Estimates from a network trained on simulations (not simulated directly):

We ran ML-DFT (r2SCAN) on amorphous Si51Hf39Zr10 oxide (remark: a learned potential made the glass) and found that its static dielectric constant is 9.2.
We ran ML-hybrid DFT (HSE06) on Cl on O's site in Zn2SiO4 (Pnma) (remark: further charges may be stable) and found that its transition level above valence band (+1/0) is 4.62 eV.
We ran ML-r²SCAN+rVV10 on amorphous Ba0.6Y0.34Ta0.06O1.26 (remark: a learned potential made the glass) and found that its formation energy is -3.27 eV/atom.
We ran ML-DFT (r2SCAN) on Sc3Sr2Ga (P-3m1) and found that its plasma frequency is 1.83 eV.